Estimates, from a fitted model

# ML-estimated volume per atom [Å^3]; ML-estimated room-temperature thermal conductivity [W/(m K)]; ML-estimated nanoindentation hardness [gigapascals]; ML-estimated formation energy [eV/atom]
Ge7H5IO2 = 18.47 1.71 2.38 -0.35
Rb2Ge3H16C4I8N4 = 20.0 0.96 1.17 -0.41
Hf(MoS4)2 = 23.1 1.95 2.49 -0.78
KAg3S2 = 22.2 0.470 0.52 -0.50
H4NIO = 13.18 1.04 0.73 -0.52
P2H6Os8Se4O2 = 13.63 3.92 6.6 -0.35
Ca5P6Pd6 = 18.10 17.9 5.4 -1.04
Ta2Bi2PbO9 = 13.85 1.32 4.65 -2.19
Mg13H3F5N = 13.24 13.0 3.74 -1.34
H6RhCN10 = 10.46 2.66 1.94 0.17
LiFeAsO4F = 11.37 4.17 4.89 -1.94
Mg2SiGeP4 = 21.3 13.6 7.9 -0.48
Cu2Mo3H8Si6N6O10 = 11.75 3.78 6.8 -1.48
LiTl3H6SO6 = 13.52 0.77 0.97 -1.06
Al7Ge3N3 = 14.98 23.3 6.5 -0.59
Ba8P4H2S = 31.2 0.96 2.12 -1.21